Learned estimates of DFT results for real and hypothetical materials.

Within ML-r2SCAN+D3, amorphous Ga$_{8}$Ge$_{11}$Si$_{61}$As$_{20}$ (remark: a learned potential made the glass) is found to have a predicted electronic gap not counting tail states of 1.69 eV. amorphous Ge$_{18}$Si$_{21}$Se$_{61}$ was studied in ML-hybrid DFT (HSE06) (remark: a learned potential made the glass), where its predicted electronic gap not counting tail states equals 2.51 eV. Within ML-hybrid DFT (HSE06), amorphous Si$_{0.48}$Sr$_{0.3}$La$_{0.22}$O$_{1.32}$N$_{0.18}$ (remark: a learned potential made the glass) is found to have a predicted E$_{gap}$ (incl. tail states) of 4.55 eV. Within ML-hybrid DFT (HSE06), amorphous 56.7SiO$_{2}$-32.2SrO-11.1Al$_{2}$O$_{3}$ (mol%) (remark: a learned potential made the glass) is found to have a predicted E$_{gap}$ (incl. tail states) of 5.43 eV. amorphous Si$_{0.48}$Al$_{0.29}$La$_{0.23}$O$_{0.982}$N$_{0.506}$ was studied in ML-DFT (r2SCAN) (remark: a learned potential made the glass), where its predicted E$_{gap}$ (incl. tail states) equals 3.17 eV. amorphous Si95La5 oxynitride with 15% N was studied in ML-DFT (r2SCAN) (remark: a learned potential made the glass), where its predicted E$_{gap}$ (incl. tail states) equals 3.69 eV. Within ML-DFT (r2SCAN), amorphous Si$_{0.77}$Y$_{0.15}$Al$_{0.08}$O$_{1.022}$N$_{0.575}$ (remark: a learned potential made the glass) is found to have a predicted E$_{gap}$ (incl. tail states) of 3.57 eV. amorphous 37La$_{2}$O$_{3}$-42.5SiO$_{2}$-20.5MgO (mol%) was studied in ML-hybrid DFT (HSE06) (remark: a learned potential made the glass), where its predicted E$_{gap}$ (incl. tail states) equals 5.42 eV. Within ML-hybrid DFT (HSE06), amorphous Si54.5Al40.5Y5 oxynitride with 17% N (remark: a learned potential made the glass) is found to have a predicted E$_{gap}$ (incl. tail states) of 4.75 eV. amorphous Si86Ta14 oxynitride with 11% N was studied in ML-hybrid DFT (HSE06) (remark: a learned potential made the glass), where its predicted E$_{gap}$ (incl. tail states) equals 3.99 eV. Within ML-r2SCAN+D3, amorphous As25Te69Se6 (remark: a learned potential made the glass) is found to have a predicted electronic gap not counting tail states of 0.96 eV. amorphous Si$_{0.47}$Y$_{0.32}$La$_{0.21}$O$_{1.076}$N$_{0.439}$ was studied in ML-hybrid DFT (HSE06) (remark: a learned potential made the glass), where its predicted E$_{gap}$ (incl. tail states) equals 4.26 eV. amorphous 28.7Al$_{2}$O$_{3}$-26.4Y$_{2}$O$_{3}$-45SiO$_{2}$ (mol%) was studied in ML-hybrid DFT (HSE06) (remark: a learned potential made the glass), where its predicted E$_{gap}$ (incl. tail states) equals 5.56 eV. Within ML-hybrid DFT (HSE06), amorphous Al62Si38 oxynitride with 9% N (remark: a learned potential made the glass) is found to have a predicted E$_{gap}$ (incl. tail states) of 4.78 eV. amorphous Ge$_{37}$Te$_{5}$Se$_{44}$S$_{14}$ was studied in ML-r2SCAN+D3 (remark: a learned potential made the glass), where its predicted electronic gap not counting tail states equals 1.58 eV. Within ML-hybrid DFT (HSE06), amorphous Ge71S24Se5 (remark: a learned potential made the glass) is found to have a predicted electronic gap not counting tail states of 1.58 eV.